Estimated by a model fitted to DFT

1. θ-aluminum oxide, pair made of a Mg dopant on an Al site and an Y dopant on an Al site (MgAl–YAl): ML-HSE binding energy of the complex (positive means attraction) for (Mg(Al)–Y(Al))^{0} from Mg(Al)^{0} + Y(Al)^{0} 0.37 eV
2. tetragonal hafnium silicate (space group I41/amd, tetragonal), pair made of a Sc dopant on a Si site and an interstitial H atom (Sc(Si)–H(i)): estimated HSE binding energy of the complex (positive means attraction) for (Sc(Si)–H(i))^{0} from Sc(Si)^{-} + H(i)^{+} 0.84 eV
3. monoclinic IGZO (space group P2/m, monoclinic), pair made of an Al dopant on a Zn site and a Na dopant on a Zn site (AlZn–NaZn), chemically ordered alloy: estimated HSE binding energy of the complex (positive means attraction) for (Al(Zn)–Na(Zn))^{0} from Al(Zn)^{+} + Na(Zn)^{-} 0.46 eV
4. monoclinic gallium(III) oxide, pair made of a Be dopant on a Ga site and an interstitial F atom (Be(Ga)–F(i)): surrogate HSE binding energy of the complex (positive means attraction) for Fermi energy at the conduction band edge -0.2 eV
5. wurtzite aluminum nitride (space group P63mc, hexagonal), pair made of a C dopant on an Al site and a native N interstitial (C(Al)–N(i)): estimated HSE binding energy of the complex (positive means attraction) for (C(Al)–N(i))^{2-} from C(Al)^{-} + N(i)^{-} 3.51 eV
6. monoclinic HZO (space group Pc, monoclinic), pair made of a Ge dopant on a Zr site and an I dopant on an O site (GeZr–IO), chemically ordered alloy: ML-HSE binding energy of the complex (positive means attraction) for (Ge(Zr)–I(O))^{8+} from Ge(Zr)^{+} + I(O)^{7+} 0.88 eV
7. 4H-silicon carbide (space group P63mc, hexagonal), pair made of a Mg dopant on a C site and a Sc dopant on a Si site (MgC–ScSi): ML-predicted HSE binding energy of the complex (positive means attraction) for neutral pair from neutral constituents 2.01 eV
8. rhombohedral LAO, pair made of an In dopant on a La site and a Lu dopant on a La site (InLa–LuLa): ML-estimated HSE binding energy of the complex (positive means attraction) for neutral pair from neutral constituents 0.04 eV
9. molybdenite (molybdenum disulphide) (space group P63/mmc, hexagonal), pair made of a Ge dopant on a Mo site and a Zr dopant on a Mo site (GeMo–ZrMo): ML-HSE binding energy of the complex (positive means attraction) for neutral pair from neutral constituents 0.12 eV
10. bixbyite indium(III) oxide, pair made of a Cl dopant on an O site and a N dopant on an O site (ClO–NO): estimated HSE binding energy of the complex (positive means attraction) for (Cl(O)–N(O))^{2+} from Cl(O)^{+} + N(O)^{+} -0.12 eV
11. cuprite (copper(I) oxide), pair made of a P dopant on an O site and a Sn dopant on a Cu site (PO–SnCu): surrogate HSE binding energy of the complex (positive means attraction) for neutral pair from neutral constituents 1.98 eV
12. diamond cubic silicon (space group Fd-3m, cubic), pair made of Sb on a lattice site and an interstitial Co atom (Sb(Si)–Co(i)): ML-estimated HSE binding energy of the complex (positive means attraction) for (Sb(Si)–Co(i))^{0} from Sb(Si)^{+} + Co(i)^{0} + e⁻ 0.06 eV
13. zinc-blende GaAs (space group F-43m), Ge on Ga's site next to Te on As's site: ML-predicted HSE binding energy of the complex (positive means attraction) for (Ge(Ga)–Te(As))^{2+} from Ge(Ga)^{+} + Te(As)^{+} -0.48 eV
14. monoclinic ZrO2 (space group P21/c), Sn on Zr's site next to Y on Zr's site: ML-HSE binding energy of the complex (positive means attraction) for (Sn(Zr)–Y(Zr))^{-} from Sn(Zr)^{0} + Y(Zr)^{-} 0.11 eV
15. zinc-blende GaSb (space group F-43m), K on Ga's site next to O on Sb's site: estimated HSE binding energy of the complex (positive means attraction) for Fermi energy at the valence band edge 1.69 eV
16. monoclinic hafnia, pair made of a Li dopant on a Hf site and a W dopant on a Hf site (LiHf–WHf): estimated HSE binding energy of the complex (positive means attraction) for (Li(Hf)–W(Hf))^{+} from Li(Hf)^{-} + W(Hf)^{2+} 0.79 eV
17. alpha-quartz SiO2 (space group P3221), C on O's site next to a vacancy of Si: ML-predicted HSE binding energy of the complex (positive means attraction) for (C(O)–v(Si))^{2-} from C(O)^{0} + v(Si)^{2-} 5.29 eV
18. cubic yttria, pair made of a Ga dopant on an Y site and a Sr dopant on an Y site (GaY–SrY): ML-HSE binding energy of the complex (positive means attraction) for (Ga(Y)–Sr(Y))^{0} from Ga(Y)^{+} + Sr(Y)^{-} 0.65 eV
19. alpha-tin monoxide, pair made of an Al dopant on a Sn site and a Hf dopant on a Sn site (AlSn–HfSn): estimated HSE binding energy of the complex (positive means attraction) for (Al(Sn)–Hf(Sn))^{0} from Al(Sn)^{0} + Hf(Sn)^{0} 0.04 eV
20. zinc blende gallium phosphide (space group F-43m, cubic), pair made of a Cd dopant on a Ga site and an In dopant on a Ga site (CdGa–InGa): ML-estimated HSE binding energy of the complex (positive means attraction) for Fermi energy at the valence band edge -0.01 eV
21. zinc-blende InP (space group F-43m), Lu on In's site next to a vacancy of P: estimated HSE binding energy of the complex (positive means attraction) for (Lu(In)–v(P))^{+} from Lu(In)^{0} + v(P)^{+} 0.24 eV
22. zinc-blende SiGe (space group F-43m), As on Ge's site next to Mg on Si's site, an ordered alloy: ML-estimated HSE binding energy of the complex (positive means attraction) for Fermi energy at the conduction band edge 1.24 eV
23. hexagonal gallium nitride, pair made of a C dopant on a Ga site and a Hf dopant on a Ga site (CGa–HfGa): ML-estimated HSE binding energy of the complex (positive means attraction) for (C(Ga)–Hf(Ga))^{+} from C(Ga)^{+} + Hf(Ga)^{+} + e⁻ 0.55 eV
24. diamond-cubic germanium, pair made of an interstitial Fe atom and an interstitial O atom (Fe(i)–O(i)): estimated HSE binding energy of the complex (positive means attraction) for (Fe(i)–O(i))^{+} from Fe(i)^{+} + O(i)^{0} 0.41 eV
25. cubic calcium fluoride (space group Fm-3m, cubic), pair made of a Si dopant on a Ca site and a missing F atom (SiCa–VF): estimated HSE binding energy of the complex (positive means attraction) for (Si(Ca)–v(F))^{3+} from Si(Ca)^{2+} + v(F)^{+} -0.37 eV
26. CuAu-I ordered As2GaIn (space group P-4m2, tetragonal), pair made of a Cd dopant on a Ga site and a missing Ga atom (CdGa–VGa), chemically ordered alloy: ML-estimated HSE binding energy of the complex (positive means attraction) for (Cd(Ga)–v(Ga))^{-} from Cd(Ga)^{-} + v(Ga)^{-} + h⁺ 0.24 eV
27. zinc-blende AlAs (space group F-43m), F on As's site next to Te on As's site: estimated HSE binding energy of the complex (positive means attraction) for (F(As)–Te(As))^{+} from F(As)^{0} + Te(As)^{+} 0.64 eV
28. beta-Si3N4 (space group P63/m), S on N's site next to Zr on Si's site: ML-estimated HSE binding energy of the complex (positive means attraction) for (S(N)–Zr(Si))^{3-} from S(N)^{-} + Zr(Si)^{2-} 0.37 eV